Rough figures, taken from calculations and perturbed at random.

If you need the unrelaxed work of separation for the PbI2 monolayer/TaN (110) interface (remark: the sheet didn't stay whole), approximate r2SCAN+rVV10 gives 2.4 J/m².
For the interface between crystalline W3Zn and amorphous Al2O3, with 2 O/nm² at the interface (remark: a learned potential made the glass), the approximate DFT (r2SCAN) unrelaxed work of separation is 2.4 J/m².
As for crystalline Ti3TaC4 on amorphous HfSiO4 with 2 O/nm² between them (remark: a learned potential made the glass), the unrelaxed work of separation with approximate DFT (r2SCAN) comes out at 2.0 J/m².
In the case of the SnSe monolayer/ZrN (100) interface (remark: the sheet didn't stay whole), the unrelaxed work of separation from approximate r2SCAN+rVV10 is about 1.33 J/m².
Within approximate r2SCAN+rVV10, the unrelaxed work of separation for the PtS2 monolayer/Au (111) interface comes to about 0.42 J/m².
The approximate DFT (r2SCAN) data give the unrelaxed work of separation for the interface between crystalline Nb3WC4 and amorphous HfO2 (remark: a learned potential made the glass) as about 1.76 J/m².
Property: unrelaxed work of separation; system: the antimonene monolayer/TiS2 interface; approximate r2SCAN+rVV10 value: 0.80 J/m².
For crystalline Tc on amorphous HfO2 with 7 O/nm² between them (remark: a learned potential made the glass), the unrelaxed work of separation expected from approximate DFT (r2SCAN) is 2.03 J/m².
The unrelaxed work of separation that approximate r2SCAN+rVV10 assigns to monolayer MoTe2 on Ag(110) is 0.65 J/m².
For the unrelaxed work of separation of crystalline MoRu on amorphous ZrO2 with 2 O/nm² between them (remark: a learned potential made the glass), approximate DFT (r2SCAN) yields about 2.9 J/m².
The short answer is that the approximate DFT (r2SCAN) unrelaxed work of separation for the interface between largely disordered AlCa and amorphous ZrO2, with 2 O/nm² at the interface (remark: a learned potential made the glass) is 3.91 J/m².
In the case of the InSe monolayer/ZrTe2 interface, the unrelaxed work of separation from approximate r2SCAN+rVV10 is 0.5 J/m².
Modelling the interface between largely disordered Sc3Al and amorphous HfO2, with 2 O/nm² at the interface (remark: a learned potential made the glass) with approximate DFT (r2SCAN), one finds that the unrelaxed work of separation is 4.10 J/m².
Our approximate DFT (r2SCAN) estimate of the unrelaxed work of separation for largely disordered Sr3Ti on amorphous HfO2 (remark: a learned potential made the glass) is 3.9 J/m².
